GeOS (I4₁22); ML-r²SCAN+rVV10; shear modulus G: 19.8 GPa
MnNb₄Ru₁₉SbTe₄ (P1); ML-DFT-r2SCAN; shear modulus G: 77 GPa
AuB₆Si₂ (Pbam); ML-DFT-r2SCAN; shear modulus G: 102 GPa
MnNiP₇Y₅Zr (Cc); ML-DFT-r2SCAN; shear modulus G: 63 GPa
Ni8Sn (I4/mmm); ML-DFT-r2SCAN; shear modulus G: 86 GPa
Pd₃₁S₄Se₂ (C2/c); ML-r²SCAN+rVV10; shear modulus G: 30.8 GPa
ZrNiCuSi2 (Pnn2); ML-DFT-r2SCAN; shear modulus G: 89 GPa
intermetallic BaLa₂Ir (Cmcm); ML-r²SCAN+rVV10; shear modulus G: 11.0 GPa
intermetallic TiTaBi (P4/nmm); ML-r²SCAN+rVV10; shear modulus G: 25.2 GPa
GaMn₂Si₄Sr₆Zn₉ (Imm2); ML-DFT-r2SCAN; shear modulus G: 34.8 GPa
La2NdAl6Cr2Bi2 (Imma); ML-DFT-r2SCAN; shear modulus G: 47.4 GPa
TiRhAu2 (P4/nmm); ML-DFT-r2SCAN; shear modulus G: 49 GPa
strontium indium iodide Sr₅InI₄ (I4/m); ML-DFT-r2SCAN; shear modulus G: 12.1 GPa
vanadium platinum aluminum carbide VPt₃Al₂C₂ (P3m1); ML-DFT-r2SCAN; shear modulus G: 86 GPa
AuYIr6B4 (Pmmm); ML-DFT-r2SCAN; shear modulus G: 106 GPa
Y2ScRhCCl8 (P21); ML-r²SCAN+rVV10; shear modulus G: 13.3 GPa